ML-r2SCAN gives BaZnGa [C2/m] a plasma frequency of 3.27 eV. ML-r²SCAN+rVV10 predicts that Ca4MgAlBi6Au3 [P1] has a predicted band gap of 0.00 eV.